Estimates from a network trained on simulations for possibly hypothetical materials (not calculations)

[ML-DFT (r2SCAN)] KGa(SeO4)2 (R-3m), for T = 300 K: lattice contribution to the thermal conductivity with 100 nm grains = 1.28 W/m·K
[ML-DFT (r2SCAN)] Hf2Zr2C3 (C2/m): lowest free-carrier plasma energy = 2.92 eV
[ML-DFT (r2SCAN)] ScW2Pt9 (P4/mmm): SOC-corrected formation energy = -0.48 eV atom⁻¹
[ML-r2SCAN+U] BeNi3O4 (Pm-3n): vibrational Helmholtz free energy at 298 K = 62 meV atom⁻¹
[ML-DFT (r2SCAN)] TlGaO3 (Pnma): electron polaron stabilization energy = 48 meV
[ML-DFT (r2SCAN)] RbLi3MgBr6 (R-3m): predicted minimum direct energy gap = 5.10 eV
[ML-r2SCAN+rVV10 and r2SCAN] SnGeSO (R3m): largest shear piezoelectric modulus d = 41 pC/N
[ML-r2SCAN+U] K2Re6VCl18 (C2/c): vibrational Helmholtz free energy at 100 K = 30.5 meV atom⁻¹
[ML-r2SCAN+rVV10 shifted to the HSE06 gap] Pb15PdO17 (Pmm2): zero-frequency electronic refractive index = 2.47
[ML-r2SCAN+U] MgGaVO4 (P41): vibrational Helmholtz free energy at 600 K = -16 meV atom⁻¹
[ML-DFT (r2SCAN)] Zr2AgAl3 (Cm): Poisson coefficient = 0.245
[ML-DFT (r2SCAN)] Ge2BePt2 (R-3m): modulus of elasticity = 113 GPa